{"compound": "Pd2RhFe", "space_group": "Pmmn", "method": "ML-DFT (r2SCAN)", "remark": "without LO-TO splitting", "top zone-centre optical mode [cm⁻¹]": 233}
{"compound": "ordered Ba0.8Ca0.2Po (10-17) surface", "space_group": "R-3m", "system": "from the bulk band edges", "method": "ML-r²SCAN+rVV10", "E_vac − E_VBM [eV]": 4.4}
{"compound": "Ga2CdSiP4 (100) surface", "space_group": "I-4", "method": "ML-RPBE", "oxygen adsorption energy calculated with the RPBE functional [eV]": -0.7}
{"compound": "NbAg2F6", "space_group": "P-31m", "method": "ML-r²SCAN+rVV10", "predicted energy gap [eV]": 0.3}
{"compound": "Cu8Rh", "space_group": "I4/mmm", "method": "ML-DFT (r2SCAN)", "predicted energy gap [eV]": 0.0}
{"compound": "Zn2SrTe2", "space_group": "P-3m1", "system": "Te-site vacancy", "method": "ML-hybrid DFT (HSE06)", "remark": "further charges may be stable", "(+/0) donor level above the valence band [eV]": 0.4}
{"compound": "ordered Sc0.5Ga0.5N", "space_group": "P3", "method": "ML-DFT (r2SCAN)", "remark": "without LO-TO splitting", "top zone-centre optical mode [cm⁻¹]": 711}
{"compound": "Na3PO4 (tribasic sodium phosphate)", "space_group": "P-43n", "system": "Na vacancy hopping, ion charge: 1, path: the easiest", "method": "ML-r²SCAN on a learned potential's paths", "diffusion barrier [eV]": 0.3}
{"compound": "Ta5Si3/BAs (110) Schottky junction", "method": "ML-DFT (r2SCAN)", "areal energy density of the interface [J/m^2]": 1.7}
{"compound": "glassy (HfO2)0.682(Y2O3)0.156(TiO2)0.104(SiO2)0.058", "method": "ML-r²SCAN with HSE06's shift", "remark": "a learned potential made the glass; this method failed a lab check", "predicted Tauc optical gap [eV]": 4.5}
{"compound": "stack with U oxide between amorphous SiO2 and amorphous HfO2", "method": "ML-DFT (r2SCAN)", "remark": "a learned potential made the glass; this method failed a lab check; the HfO2 is largely crystalline", "ΔVT [V]": -0.26}
{"compound": "Rb3As4OBr4Cl2F7", "space_group": "C2/m", "method": "ML-DFT (r2SCAN)", "mh* [m0]": 2.8}
{"compound": "ordered Mg0.25Zn0.75Se", "space_group": "P-43m", "system": "Zn-site vanadium", "method": "ML-r²SCAN with HSE06 band edges", "remark": "further charges may be stable", "(+/0) donor level above the valence band [eV]": 1.6}
{"compound": "CuSbOS", "space_group": "P4/nmm", "method": "ML-hybrid DFT (HSE06)", "predicted energy gap [eV]": 1.1}
{"compound": "BV3O9", "space_group": "C2/c", "system": "B-site Be, Δμ at the growth limit of lowest defect ΔHf", "method": "ML-r²SCAN with HSE06 band edges", "remark": "further charges may be stable", "formation energy ΔEf with the Fermi level at the center of the bandgap [eV]": 1.2}
{"compound": "Ni2Co2CaRb2O8", "space_group": "C2/m", "method": "ML-r²SCAN+U", "elastic shear modulus [GPa]": 43}